Learned estimates of DFT results for real and hypothetical materials

* tetragonal MnSr5 (I4/mcm, no. 140): ML-DFT (r2SCAN) C13 9 GPa
* orthorhombic Fr2LaF5 (Cmcm, no. 63): ML-PBE0 ρ_calc 5.5 g/cm3
* cubic InZn3Ga (P2_13, no. 198): ML-DFT (r2SCAN) C_abs/V of a small sphere in water (700–1350 nm) 1.4 μm²/μm³
* Mo3B2 (R-3c): ML-DFT (r2SCAN) E-modulus 405 GPa
* MnV4S8 (P63/mmc): ML-DFT (r2SCAN) Curie–Weiss temperature -52 K
* CaNi2RuSc4 (P4mm): ML-DFT (r2SCAN) reflectivity at 650 nm 49 %
* orthorhombic Cs2PdSb2 (Cmcm, no. 63): ML-r²SCAN + SOC energy separation of the spin-split valence bands 0.0 meV
* tetragonal ordered CsI0.2Br0.8 (I4/mmm, no. 139): ML-r²SCAN shifted to the HSE06 gap + SOC η_max of an ideal 0.5 μm thick solar cell (direct transitions only) 0 %
* hexagonal RbScS2 (P6_3/mmc, no. 194): ML-r²SCAN+rVV10 band gap pressure coefficient -27 meV/GPa
* hexagonal Ba5Ge3(10-10) (P6_3/mcm, no. 193): ML-DFT (r2SCAN) direction-averaged surface stress (tensile positive) 0.3 N/m
* ZrPd2 (I4/mmm): ML-DFT (r2SCAN) dip position in the reflection spectrum 655 nm
* tetragonal Ag2BeGeTe4 (I-4, no. 82): ML-r²SCAN+rVV10 in-plane electron effective mass m*ab 0.26 mₑ
* tetragonal ordered In0.5Ga0.5As (I-42d, no. 122), Ga self-interstitial, in the growth environment that most promotes this defect: ML-r²SCAN+rVV10 with HSE06 band edges (remark: further charges may be stable) formation energy (charge +2, Fermi level at VBM) 1.8 eV
* monoclinic BaCaO(PO4) (Cc, no. 9): ML-r²SCAN+U electron DOS effective mass 7 mₑ
* triclinic Mg2PdSbO6 (P1, no. 1): ML-r²SCAN+U estimated rate of change of the minimum vertical gap with the natural logarithm of volume 1.1 eV
* monoclinic Cd2PtSi2 (C2/m, no. 12): ML-DFT (r2SCAN) E-modulus 89 GPa